# Output of a DFT surrogate for known or invented materials

Task: estimate the ML-r2SCAN result for a neutral Cr monovacancy (V_{Cr}) in Al2 Cr1 Ge1 (#63) (under chromium-rich conditions).
Answer: formation energy 1.03 eV

Task: estimate the ML-r2SCAN result for a neutral Pt monovacancy (V_{Pt}) in Pt1 Rh1 Zn2 (#225) (under platinum-rich conditions).
Answer: formation energy 1.67 eV

Q: What does ML-r2SCAN give for a neutral Al monovacancy (V_{Al}) in Al1 B4 Ir4 (#86) (under aluminum-rich conditions)?
A: The formation energy is 2.18 eV.

Q: What does ML-r2SCAN+U give for a neutral Cs vacancy in Cs2AmTe3O12 (R-3m) (Cs-rich)?
A: The formation energy is 5.46 eV.